Formula	Theory	Remark	Work of separation [J/m2]
CuAlS2(101)/CuPN2(110)	ML-r2SCAN+rVV10	this method failed a lab check	1.18
Y3Ge5(011)/ZnO(10-10)	ML-r2SCAN+rVV10	this method failed a lab check	1.66